Within ML-r2SCAN meta-GGA, ZnP₂O₆ (space group Pmna, no. 53) is found to have a zero-point energy of 97 meV atom⁻¹.

Within ML-r2SCAN+U, ZnBi₂O₄ (space group P4₂/mbc, no. 135) is found to have a zero-point energy of 51 meV atom⁻¹.

Within ML-r2SCAN+rVV10, Bi2Se2S (space group R3m) is found to have a zero-point energy of 22 meV atom⁻¹.

TlPbO (space group I4/mmm) was studied in ML-r2SCAN+rVV10, where its zero-point energy equals 26 meV atom⁻¹.

La₄CaO₇ (space group Pmn2₁, no. 31) was studied in ML-r2SCAN meta-GGA, where its zero-point energy equals 47 meV atom⁻¹.

Cr₉Cd₃S₁₆ (space group P4̄m2, no. 115) was studied in ML-r2SCAN meta-GGA, where its zero-point energy equals 44 meV atom⁻¹.

Within ML-r2SCAN+U, La3Ti3Mn2Sb4O12 (space group P-3m1) is found to have a zero-point energy of 52 meV atom⁻¹.

GeSb (space group R3̄m, no. 166) was studied in ML-r2SCAN+rVV10, where its zero-point energy equals 27 meV atom⁻¹.

GaMg₂CuS₄ (space group I4̄2m, no. 121) was studied in ML-r2SCAN meta-GGA, where its zero-point energy equals 43 meV atom⁻¹.

Within ML-r2SCAN+U, RhCoCa₃S₆ (space group P6₃/m, no. 176) is found to have a zero-point energy of 39 meV atom⁻¹.

Within ML-r2SCAN meta-GGA, NbSr₂O₄Cl (space group Pbcm, no. 57) is found to have a zero-point energy of 54 meV atom⁻¹.

NbScO₄ (space group C2/c, no. 15) was studied in ML-r2SCAN meta-GGA, where its zero-point energy equals 71 meV atom⁻¹.